Machine-learning estimates, not calculations

* orthorhombic Sr2Ge(100) covered by hexagonal LaZn5(11-21): ML-r2SCAN+rVV10 (remark: this method failed a lab check: work of separation) work of separation 1.29 J/m²
* WC-type ZrTe(10-10) covered by tetragonal V8N(110): ML-r2SCAN+rVV10 work of separation 1.94 J/m²
* Fm-3m Cu(110) on F-43m HoNiSb(110): ML-r2SCAN+rVV10 (remark: this method failed a lab check: work of separation) work of separation 2.59 J/m²
* β-Mg2Si(110) covered by tetragonal ZrO2(100): ML-r2SCAN+rVV10 work of separation 1.6 J/m²
* anti-ThCr2Si2-type Gd2BiO2(101) covered by rhombohedral Bi(0001): ML-r2SCAN+rVV10 work of separation 0.45 J/m²
* Al(111) bonded to Nb2C(01−11) (anti-CdI2 type): ML-r2SCAN+rVV10 (remark: this method has passed no lab check, and failed one on pairs that react) work of separation 3.07 J/m²
* Li(110) on MoC(10−11) (tungsten carbide structure): ML-r2SCAN+rVV10 (remark: this method has passed no lab check, and failed one on pairs that react) work of separation 2.09 J/m²
* orthorhombic Mo2C(010) covered by face-centered cubic Ni(111): ML-r2SCAN+rVV10 work of separation 4.39 J/m²